Estimates, from a fitted model

# ML-estimated E_g [eV]; ML-estimated thermal conductivity κ [W/(m K)]
As2O7Sn2 3.70 3.82
Cd0.5Zn0.29S0.5Se0.71 1.97 1.16
europium triiodide 1.71 0.95
Si0.96Ge0.04 1.07 45.5
calcium barium telluride (Ca0.98Ba0.02Te) 3.81 4.56
yttrium sesquiselenide 2.22 2.59
aluminum indium phosphide (Al0.57In0.43P) (No. 216) 2.32 20.4
KO9PW2 3.50 2.35
B2Br24Cd12Se3 3.08 0.53
KInGe2Se6 (R-3m) 2.07 0.77
Cs3Cu2Bi5Se0.3S9.7 0.73 0.409
Sb0.91Bi0.09SI 1.79 0.77
hafnium manganese sulfide (Hf0.99Mn0.01S2) 2.02 7.3
B2Ge2MnN4S2 3.12 5.8
PrAs0.99Re0.01O4 4.96 4.61
HgAlCuS3 1.82 0.90
Ba0.8Ca0.2TeMo2O9 3.13 1.30
rubidium lanthanum hafnium oxide (Rb2La2Hf3O10) 5.16 2.57
rubidium cesium selenide (Rb1.92Cs0.08Se) 2.58 1.32
K3PrSb1.8As0.2 0.86 0.83
magnesium terbium sulfide (MgTb2S4) 3.02 2.57
CuInS0.66Se1.34 1.10 3.46
Na2Mn0.8Hg0.2Ge2Se6 1.98 0.81
potassium samarium zinc selenide (KSmZnSe3) 2.46 1.18